intermetallic Mg₂Al₁₅Zn₇Fe₁₈ (space group P6̄) / ML-r²SCAN / density of electronic states at ε_F: 0.384 per eV per atom
scandium iron selenide Sc₃FeSe (space group P2₁/m) / ML-r²SCAN / density of electronic states at ε_F: 0.603 per eV per atom
intermetallic SrMg₂Ni (space group Cmcm) / ML-r²SCAN / density of electronic states at ε_F: 0.625 per eV per atom
Si₅NbBi₂ (space group Pbam) / ML-r²SCAN / density of electronic states at ε_F: 0.324 per eV per atom
intermetallic YPd₆Al (space group P4/mmm) / ML-r²SCAN / density of electronic states at ε_F: 0.582 per eV per atom
Nd3CrSi2Ni15Sn6 (space group P2/m) / ML-r²SCAN / density of electronic states at ε_F: 0.527 per eV per atom
strontium indium manganese oxide Sr₃InMn₄O₁₂ (space group P4̄2m) / ML-r²SCAN+U / density of electronic states at ε_F: 0.095 per eV per atom
Ba2CuAgAu6 (space group C2/m) / ML-r²SCAN / density of electronic states at ε_F: 0.295 per eV per atom
strontium calcium iridium silicide SrCaIr₂Si₂ (space group P4mm) / ML-r²SCAN / density of electronic states at ε_F: 0.496 per eV per atom
Mg₄Cu₂Sn₅AsSe₁₆ (space group P3̄m1) / ML-r²SCAN+rVV10 / density of electronic states at ε_F: 0.236 per eV per atom
copper magnesium rhenium oxide Cu₂MgReO₆ (space group I4/m) / ML-r²SCAN+U / density of electronic states at ε_F: 0.316 per eV per atom
La₆CrNi₃Sn₅Te₁₂ (space group C2/m) / ML-r²SCAN+rVV10 / density of electronic states at ε_F: 0.252 per eV per atom
Hg2TlBr (space group Cmcm) / ML-r²SCAN+rVV10 / density of electronic states at ε_F: 0.072 per eV per atom
intermetallic Hf₃Ru₈Pt (space group P3m1) / ML-r²SCAN / density of electronic states at ε_F: 0.90 per eV per atom
calcium beryllium scandium oxide Ca₂BeScO₅ (space group Cmc2₁) / ML-r²SCAN / density of electronic states at ε_F: 0.400 per eV per atom
TaFe6Sn6 (space group P6/mmm) / ML-r²SCAN / density of electronic states at ε_F: 0.358 per eV per atom
neptunium bismuth antimonide Np₈Bi₅Sb (space group I4̄) / ML-r²SCAN+rVV10 / density of electronic states at ε_F: 0.454 per eV per atom
Ca2Au4AlGa3 (space group P-4m2) / ML-r²SCAN / density of electronic states at ε_F: 0.401 per eV per atom
intermetallic Ru₂Rh₂Pt (space group P3̄m1) / ML-r²SCAN / density of electronic states at ε_F: 1.00 per eV per atom
intermetallic Ca₄Cu₃Al (space group R3̄m) / ML-r²SCAN / density of electronic states at ε_F: 0.627 per eV per atom
intermetallic Mn₃NbRu (space group C2/m) / ML-r²SCAN / density of electronic states at ε_F: 0.637 per eV per atom
titanium gallium antimonide Ti₅Ga₂Sb (space group I4/mcm) / ML-r²SCAN / density of electronic states at ε_F: 0.81 per eV per atom
Ca₂Al₃Zn₂SiAu₂ (space group P4̄m2) / ML-r²SCAN / density of electronic states at ε_F: 0.346 per eV per atom
strontium bismuth rhodium oxide SrBiRhO₆ (space group P312) / ML-r²SCAN / density of electronic states at ε_F: 0.255 per eV per atom
yttrium copper germanide YCu₃Ge₂ (space group C2/m) / ML-r²SCAN / density of electronic states at ε_F: 0.280 per eV per atom
Nb8Fe (space group F-43m) / ML-r²SCAN / density of electronic states at ε_F: 1.05 per eV per atom
intermetallic LaPdCuAu (space group F4̄3m) / ML-r²SCAN / density of electronic states at ε_F: 0.391 per eV per atom
intermetallic CaMg₃Ti₈ (space group R3m) / ML-r²SCAN / density of electronic states at ε_F: 0.87 per eV per atom
intermetallic AlTaMn₂ (space group P4/mmm) / ML-r²SCAN / density of electronic states at ε_F: 0.536 per eV per atom
intermetallic Li₂₆LaY₁₄Ru₈ (space group Pm3̄n) / ML-r²SCAN / density of electronic states at ε_F: 0.496 per eV per atom
intermetallic Fe₆Co₂In (space group Immm) / ML-r²SCAN / density of electronic states at ε_F: 0.521 per eV per atom
Ca₇La₆Mg₄Cu₁₈Sn (space group C222) / ML-r²SCAN / density of electronic states at ε_F: 0.576 per eV per atom